# ML estimates (not calculations)

| compound | space group | case | method | remark | result |
|---|---|---|---|---|---|
| InAs0.3125Sb0.6875/In0.375Ga0.625Sb on GaSb(001) | - | - | ML-HSE06 + spin-orbit coupling | this method failed a lab check | hole barrier from the first layer into the second -0.1 eV |
| CaPS3 (2L) | - | - | ML-r²SCAN+rVV10 | this method failed a lab check | work of separation 0.20 J/m² |
| CaTc2(SO4)4 | C2/m, #12 | - | ML-r2SCAN | - | mean electron effective mass 13 m_e |
| amorphous As37Te36Se27 | - | - | ML-r²SCAN+D3 | a learned potential made the glass | formation energy 0.1 eV/atom |
| CsTe2O6 | P4mm, #99 | - | ML-r2SCAN | - | plasma frequency 2.4 eV |
| Ba2MgAs2 | Cmc21, #36 | Ba_{Mg} defect | ML-r²SCAN+rVV10 with HSE06 band edges | further charges may be stable | transition level above valence band (+1/0) 0.0 eV |
| P4/nmm PrOBr(001) on P63mc BeO(10-10) | - | - | ML-r²SCAN+rVV10 with HSE06 band edges | 4f levels left out | valence offset (film less substrate) 0.5 eV |
| La4Zn3Ga8Ru | I-4m2 | - | ML-r2SCAN | - | estimated band gap 0.0 eV |
| KCl | P63mc, #186 | - | ML-r2SCAN | - | static dielectric constant 4.6 |
| CaAlSi | P-6m2, #187 | - | ML-r2SCAN | - | phonon-limited resistivity at 300 K 48 μΩ cm |
| amorphous Al43Si41Zr16 oxide | - | - | ML-r2SCAN | a learned potential made the glass | static dielectric constant 8 |
| TaSe(AsSe4) | Pnma, #62 | (100) slab | ML-r2SCAN | - | ionization energy 5.4 eV |
| BaBiTi3 | Cmmm | neutral Ba vacancy, Ba-rich | ML-r2SCAN | - | formation energy 2.1 eV |
| melt-quenched amorphous calcium-titanium-cobalt (54 at.% Ca, 39 at.% Ti and 7 at.% Co) | - | - | ML-r2SCAN | a learned potential made the glass | formation energy 0.2 eV/atom |
| interface of In0.6875Ga0.3125As with In0.6875Al0.3125As on GaSb(110) | - | - | ML-HSE06 + spin-orbit coupling | this method failed a lab check | hole barrier from the first layer into the second 0.2 eV |
| KTaMoSe4 | Pmm2, #25 | Zr_{Ta} defect, in the growth limit that most favours this defect | ML-r²SCAN+rVV10 with HSE06 band edges | further charges may be stable | formation energy with Fermi level in mid gap 0.1 eV |